These calculated values have been blurred a little, so none is exact.

Using approximate r2SCAN, we find that the pairing energy (positive means attraction) for N_O⁰ + Y_Al⁰ ⇌ (N_O-Y_Al)⁰ for the (N_O–Y_Al) defect complex in alpha-aluminium oxide is about 0.2 eV.
Within approximate PBE0, the pairing energy (positive means attraction) for C_O⁻ + Si_Ga⁺ ⇌ (C_O-Si_Ga)⁰ for the (C_O–Si_Ga) defect complex in beta-gallia (C2/m) comes to about 0.6 eV.
Checked the approximate r2SCAN pairing energy (positive means attraction) for N_O⁻ + W_Hf²⁻ ⇌ (N_O-W_Hf)³⁻ for N on O's site next to W on Hf's site in HfZrO4 (Pc, an ordered alloy) (remark: a level of N_O–W_Hf may be missing) and got about -0.7 eV.
We report the approximate HSE06 pairing energy (positive means attraction) for Fermi level in the middle of the gap for the (As_Ge–Si_Ge) defect complex in rutile germanium oxide as -0.17 eV.
The approximate HSE06 data give the pairing energy (positive means attraction) for V_Si⁻ + Fᵢ⁻ ⇌ (V_Si-Fᵢ)²⁻ for the (V_Si–Fᵢ) defect complex in zinc-blende Si₀.₅Ge₀.₅ (F4̄3m, ordered alloy phase) (remark: v_Si–F_i(-2) can rearrange into a lower defect; F_i can rearrange into a lower defect) as 0.22 eV.
Approximate HSE06 | the (F_O–V_O) defect complex in beta-gallia | pairing energy (positive means attraction) for Fermi level at the host's own trapped hole's level | -0.92 eV
